trigonal SiO2 (10-10) with a NbAs (001) overlayer; ML-r2SCAN+rVV10 with HSE06 band edges (remark: this method failed a lab check); n-type SBH: 3.0 eV
Sr3BiN (110) with an IrO2 (110) overlayer; ML-r2SCAN+rVV10 with HSE06 band edges (remark: this method failed a lab check); n-type SBH: 0.8 eV
P-3m1 NiTe2(0001) on R-3m Bi4Te3(10-14); ML-r2SCAN+rVV10 with HSE06 band edges (remark: this method failed a lab check); n-type SBH: 0.1 eV
InSe (0001) (P-6m2) with a NbIr3 (111) overlayer; ML-r2SCAN+rVV10 with HSE06 band edges (remark: this method failed a lab check); n-type SBH: 0.1 eV
P-3m1 Sc2C(0001) on P63/mmc WS2(0001); ML-r2SCAN+rVV10 with HSE06 band edges (remark: this method failed a lab check); n-type SBH: 0.6 eV
tetragonal HfO2 (100) with a ZrH2 (101) overlayer; ML-r2SCAN+rVV10 with HSE06 band edges (remark: this method failed a lab check); n-type SBH: 1.9 eV
BaO (100) with a Tc (10-11) overlayer; ML-r2SCAN+rVV10 with HSE06 band edges (remark: this method failed a lab check); n-type SBH: 0.3 eV
Fddd TiSi2(111) on F-43m Li2AgSb(110); ML-r2SCAN+rVV10 with HSE06 band edges (remark: this method failed a lab check); n-type SBH: 0.8 eV